Surrogate-model predictions

| Compound | System | Method | Migration enthalpy [eV] |
|---|---|---|---|
| bixbyite Sc2O3 | Pd atom at an interstitial site carrying total charge +1 | ML-estimated HSE06 | 1.21 |